Formula & Space group & Theory & Result \\
\hline
Ni6SnS2 & I4mm & ML-r2SCAN & shear modulus 59 GPa \\
Li14H18Cl2O & P-1 & ML-r²SCAN+rVV10 & hole mass 4 m_e \\